Output of a DFT surrogate for possibly hypothetical materials:

Within ML-r2SCAN+rVV10, C4H10P4Au [P21] is found to have a shear modulus of 5.5 GPa.
Within ML-r2SCAN+U, Ba3CaTi2O8 [#164] is found to have a shear modulus of 38.0 GPa.